Machine-learning estimates, not calculations

One Zn atom in place of a host Si atom and the F_i defect on neighbouring sites in 4H-SiC (P63mc) was studied in estimated HSE06 (remark: shallow levels aren't counted), where its ε(0/-1) above the valence band maximum equals 0.75 eV. Within ML-predicted HSE06, the Be_Si-V_N pair in β-Si3N4 (remark: shallow levels aren't counted) is found to have a location of ε(+2/+1) above the valence band edge of 0.01 eV. The O vacancy immediately neighbouring Re on the La sublattice in hexagonal La2O3 (P-3m1) was studied in ML-estimated HSE06 (remark: shallow levels aren't counted), where its ε(+4/+3) referenced to the valence band edge equals 2.91 eV. Within ML-HSE06 hybrid DFT, a vacancy of Al next to interstitial vanadium (V, which isn't a vacancy) in alpha-Al2O3 (R-3c) (remark: shallow levels aren't counted) is found to have a charge-state transition level (+/2+) referenced to the VBM of 1.12 eV. Within ML-estimated HSE06, the Ge_Zr-Zn_Zr complex in baddeleyite (ZrO2) (remark: shallow levels aren't counted) is found to have a ε(+1/0) − E_V of 0.62 eV. Sodium replacing a germanium atom paired with silicon in place of one oxygen atom in argutite (GeO2) was studied in ML-predicted HSE06 (remark: shallow levels aren't counted), where its transition level above valence band (0/-1) equals 2.5 eV. Within estimated HSE06, a single Li atom replacing Si immediately neighbouring Re occupying one Zr site in ZrSiO4 (I41/amd) (remark: shallow levels aren't counted) is found to have a thermodynamic charge transition level (-1/-2) from the valence band of 3.91 eV. Within surrogate HSE06, La on Al's site next to Ti on Al's site in wurtzite AlN (remark: shallow levels aren't counted) is found to have a thermodynamic +1/0 level above the valence band of 3.62 eV. One Nb atom in place of a host Ga atom and Cl on the O sublattice on neighbouring sites in β-Ga2O3 (C2/m) was studied in ML-estimated HSE06 (remark: shallow levels aren't counted), where its +2/+1 ionization level above the VBM equals 3.01 eV. A C interstitial beside Al on the Ga site in wurtzite GaN (P63mc) was studied in estimated HSE06 (remark: shallow levels aren't counted), where its position of the +2/+1 level above the VBM equals 1.17 eV. Beryllium at a silicon site paired with a sodium interstitial in α-quartz SiO2 was studied in ML-predicted HSE06 (remark: shallow levels aren't counted), where its energy of the +1/0 transition above the valence band top equals 0.91 eV. A complex of W occupying one Hf site and the Al_Zr substitutional defect at nearest-neighbour separation in HfZrO4 (Pc) (an ordered alloy) was studied in ML-predicted HSE06 (remark: shallow levels aren't counted), where its thermodynamic charge transition level (+2/+1) from the valence band equals 0.68 eV. The H_i defect immediately neighbouring interstitial Cl in diamond was studied in ML-estimated HSE06 (remark: shallow levels aren't counted), where its transition level above valence band (0/-1) equals 5.04 eV. Within ML-predicted HSE06, a C atom at an interstitial site beside Ca in place of one Sn atom in rutile SnO2 (P42/mnm) (remark: shallow levels aren't counted) is found to have a transition level above valence band (+3/+2) of 0.11 eV. Si on the In site next to Ti at an In site in zinc-blende InP was studied in surrogate HSE06 (remark: shallow levels aren't counted), where its position of the +2/+1 level above the VBM equals 0.75 eV. The 1NN complex of As at a site normally held by Ga with La at a site normally held by Ga in zinc-blende GaAs was studied in ML-predicted HSE06 (remark: shallow levels aren't counted), where its +1/0 level, VBM-referenced equals 0.76 eV. The nearest-neighbour pair of the Cr interstitial and one H atom in an interstitial position in zinc-blende BN was studied in estimated HSE06 (remark: shallow levels aren't counted), where its thermodynamic charge transition level (+1/0) from the valence band equals 3.73 eV. Within surrogate HSE06, a complex of substitutional Re on the Zn sublattice and an extra, interstitial H atom in cubic ZnSe (remark: shallow levels aren't counted) is found to have a (+1/0) level measured from the valence band maximum of 1.13 eV. Within surrogate HSE06, the Hf-on-Ce substitution paired with Cl on the O sublattice at nearest-neighbour distance in fluorite CeO2 (remark: shallow levels aren't counted) is found to have a +4/+3 thermodynamic level (from VBM) of 0.32 eV. Nb on Hf's site next to Re on Hf's site in monoclinic HfO2 (P21/c) was studied in surrogate HSE06 (remark: shallow levels aren't counted), where its position of the +3/+2 level above the VBM equals 2.37 eV. Lu on the In sublattice with the Mo-on-In substitution as its nearest neighbour in bixbyite In2O3 (Ia-3) was studied in ML-estimated HSE06 (remark: shallow levels aren't counted), where its position of the +2/+1 level above the VBM equals 2.34 eV. In on Si's site next to interstitial Cu in Si2N2O (Cmc21) was studied in ML-predicted HSE06 (remark: shallow levels aren't counted), where its ε(0/-2) referenced to the valence band edge equals 5.35 eV. Within ML-estimated HSE06, substitutional Re on the Ti site paired with the Cr interstitial at nearest-neighbour distance in anatase TiO2 (remark: shallow levels aren't counted) is found to have a transition level for +2/+1 relative to the VBM of 3.21 eV. Within estimated HSE06, a single W atom replacing Zn with a vacancy left by a missing Zn atom as its nearest neighbour in zinc-blende ZnTe (remark: shallow levels aren't counted) is found to have a E(-1/-2) − E_VBM of 1.52 eV.